Predictions of a model fitted to DFT for real and hypothetical materials (not simulated directly)

* ordered La2TiMnSe3.6S2.4 in P-1, #2: ML-DFT-r2SCAN (remark: without LO-TO splitting) highest-frequency Γ mode without LO–TO splitting 359 cm-1
* amorphous Ti48Ta43Al9 oxide: ML-r2SCAN+rVV10 (remark: a learned potential made the glass) Young's modulus E 104 GPa